Machine-learning estimates for materials that may not exist (not calculations)

Within ML-HSE06, Li15Hf16OsO48 (R3) is found to have an estimated E_gap of 2.2 eV.
Ba3SrCu8Te8 (Pm) was studied in ML-HSE06, where its estimated E_gap equals 1.2 eV.